Estimates, from a fitted model

For each compound: ML-estimated band gap energy [electron volts]; ML-estimated Debye temperature θ_D [K]
Mn4P6SO12 is 4.3 401
Er2ZrS5 is 1.5 314
Zn0.92Mn0.08Te is 2.3 214
Tl2ScAlS4 is 2.1 221
EuMg2Te0.05Bi1.95 is 0.29 197
Bi0.9Si0.1TaO4 is 3.7 330
Ca2GeS3F2 is 3.1 347
LiGa0.95Al0.05Ge2Te6 is 0.8 172
VNiBa0.0225Sr0.0075O2 is 0.71 470
Li1.8Na0.2TeGeO6 is 4.6 496
Gd3MoO6H3 (No. 176) is 2.4 364
Fe0.89Ba0.11S is 0.53 291
In0.9Rb0.1Bi5S8 is 1.1 194
Ba2Yb2Fe4S11 is 0.58 270
Ca3Si0.05Ge0.95O is 0.8 433
Lu2CdS3.6Se0.4 is 2.5 232